| Crystal | Space group | System | Theory | Remark | Result |
|---|---|---|---|---|---|
| BaCaSi4O10 | Cmce | - | ML-r²SCANh | - | high-frequency dielectric constant 2.7 |
| CaLaAg<sub>2</sub>In<sub>4</sub> | Amm2 | point defect V<sub>La</sub> (q = 0), La-rich chemical potentials | ML-r2SCAN meta-GGA | - | E<sub>form</sub> 3.0 eV |
| Cr<sub>3</sub>Ge/AlAs(110) Schottky junction | - | - | ML-r²SCAN with HSE06 band edges | this method failed a lab check | electron injection barrier 0.8 eV |
| P4<sub>2</sub>/m PdS(101) with a F-43m BAs(110) overlayer, lattice match 2 | - | - | ML-r²SCAN+rVV10 with HSE06 band edges | - | valence band offset of BAs with respect to PdS 0.5 eV |
| Bi<sub>4</sub>In<sub>4</sub>O<sub>9</sub> | Pnma | point defect V<sub>In</sub>, Δμ at the growth limit of lowest defect ΔH<sub>f</sub> | ML-r²SCAN with HSE06 band edges | further charges may be stable | formation energy with the Fermi level at midgap 1.7 eV |
| amorphous SiO2/HfO2 with an oxide layer of Ce | - | - | ML-r2SCAN meta-GGA | a learned potential made the glass; this method failed a lab check; the HfO2 is largely crystalline | threshold-voltage change (ΔV<sub>TH</sub>) -0.49 V |
| C<sub>3</sub>HO<sub>6</sub>Tb | Pnma | - | ML-r²SCAN+rVV10 | - | enthalpy of formation -1.8 eV atom⁻¹ |
| CsZr<sub>2</sub>V<sub>3</sub>O<sub>12</sub> | P2<sub>1</sub>3 | - | ML-HSE06 hybrid DFT | - | predicted bandgap energy 4.6 eV |
| MoScSn | Pnma | - | ML-r²SCAN+rVV10 | - | bulk modulus 123 GPa |
| non-crystalline Mo<sub>97</sub>H<sub>3</sub> (3.189 g/cm3) | - | - | ML-r²SCAN+rVV10 | a learned potential made the glass | modulus of elasticity 330 GPa |
| RbMgAuSe<sub>2</sub> | Cmme | - | ML-r²SCAN+rVV10 | without LO-TO splitting | ω<sub>max</sub>(Γ) 332 cm-1 |
| NaTmS<sub>2</sub> | R-3m | - | ML-r²SCAN, quasi-harmonic to first order | - | direction-averaged linear expansion coefficient α<sub>L</sub>(300 K) computed with the r2SCAN functional 17 ppm/K |